Surrogate-model predictions

ML-estimated HSE06 gives a pair made of a vacancy on the In sublattice and Mn in an interstitial position in bixbyite In2O3 (No. 206) a binding energy (positive if they attract) (v_In(0) + Mn_i(+3) → v_In–Mn_i(+3)) of 2.97 eV. ML-r²SCAN gives migration of the Ru interstitial in ZnS (No. 216) (zinc-blende, charge state +1) a migration barrier of 0.77 eV. ML-HSE06 predicts that a pair made of a Si atom occupying a Zr lattice site and a Sn atom occupying a Zr lattice site in monoclinic ZrO2 has a binding energy (positive if they attract) (Si_Zr(0) + Sn_Zr(0) → Si_Zr–Sn_Zr(0)) of 0.31 eV. ML-r²SCAN gives V_Mg-mediated B_Mg diffusion in MgO (charge state -1) a migration barrier of 2.17 eV. ML-HSE06 gives a pair made of a P atom occupying a La lattice site and a vacancy on the La sublattice in A-La2O3 (remark: shallow levels aren't counted) a transition level above valence band (+1/-1) of 1.33 eV. ML-HSE06 predicts that B on C's site next to N on Si's site in 4H-SiC (P63mc) has a binding energy (positive if they attract) (between neutral defects) of 3.42 eV. surrogate HSE06 predicts that a pair made of a Re atom occupying a W lattice site and a Sr atom occupying a W lattice site in 2H-WSe2 (remark: shallow levels aren't counted) has a transition level above valence band (-1/-2) of 1.05 eV. ML-HSE06 gives migration of the Ge interstitial in Y2O3 (No. 206) (bixbyite, charge state -2) a migration barrier of 1.33 eV. surrogate HSE06 gives migration of the Al interstitial in TaLiO3 (No. 161) (rhombohedral, charge state +1) a migration barrier of 1.44 eV. ML-predicted HSE06 predicts that a pair made of an In atom occupying a Ga lattice site and a W atom occupying a Ga lattice site in beta-Ga2O3 (No. 12) has a binding energy (positive if they attract) (between neutral defects) of -0.01 eV. estimated HSE06 gives Be on Ga's site next to Cu on Ga's site in wurtzite GaN (P63mc) (remark: shallow levels aren't counted) a transition level above valence band (+1/0) of 0.09 eV. ML-HSE06 gives a pair made of a vacancy on the O sublattice and K in an interstitial position in monoclinic HfO2 (No. 14) a binding energy (positive if they attract) (between neutral defects) of 1.4 eV. ML-estimated HSE06 gives a pair made of an As atom occupying an In lattice site and a Zn atom occupying an In lattice site in InP a binding energy (positive if they attract) (As_In(0) + Zn_In(-1) → As_In–Zn_In(-1)) of 0.06 eV. ML-estimated HSE06 gives Li on Si's site next to Mn on Si's site in β-Si3N4 (P63/m) a binding energy (positive if they attract) (Li_Si(-1) + Mn_Si(0) → Li_Si–Mn_Si(-1)) of 1.33 eV. ML-r²SCAN predicts that migration of the B interstitial in GeO2 (No. 136) (rutile, charge state +1) has a migration barrier of 1.6 eV. ML-predicted HSE06 gives a pair made of a F atom occupying an O lattice site and a Ge atom occupying a Sr lattice site in tetragonal TiSrO3 (No. 140) a binding energy (positive if they attract) (between neutral defects) of 0.13 eV. ML-predicted HSE06 gives a pair made of an Al atom occupying a Ge lattice site and a Be atom occupying a Si lattice site in zinc-blende SiGe (No. 216) (an ordered alloy) a binding energy (positive if they attract) (Fermi level at the conduction band's bottom) of -1.11 eV. ML-HSE06 gives a pair made of a Se atom occupying an As lattice site and Fe in an interstitial position in GaAs a binding energy (positive if they attract) (Se_As(+1) + Fe_i(0) → Se_As–Fe_i(+1)) of 0.05 eV. surrogate HSE06 predicts that a pair made of a La atom occupying an Al lattice site and a S atom occupying an O lattice site in alpha-Al2O3 (remark: shallow levels aren't counted) has a transition level above valence band (+4/+2) of 0.86 eV. ML-estimated HSE06 predicts that P on La's site next to W on Al's site in rhombohedral LaAlO3 (R-3c) has a binding energy (positive if they attract) (P_La(-2) + W_Al(0) → P_La–W_Al(-2)) of 1.63 eV. surrogate HSE06 predicts that a pair made of substitutional Se and Na in an interstitial position in Si has a binding energy (positive if they attract) (Se_Si(+1) + Na_i(+1) → Se_Si–Na_i(+2)) of -0.21 eV. ML-predicted HSE06 predicts that a pair made of a C interstitial and F in an interstitial position in diamond (C) has a binding energy (positive if they attract) (C_i(+1) + F_i(-1) → C_i–F_i(0)) of 2.85 eV. estimated HSE06 gives a pair made of a Cu atom occupying a Zr lattice site and a Nb atom occupying a Zr lattice site in zircon (ZrSiO4) (remark: shallow levels aren't counted) a transition level below conduction band (-3/-4) of 0.04 eV. ML-estimated HSE06 predicts that a pair made of a P atom occupying a Ga lattice site and an Y atom occupying a Ga lattice site in ZnGaInO4 (No. 10) (an ordered alloy) (remark: shallow levels aren't counted) has a transition level above valence band (+2/0) of 2.88 eV.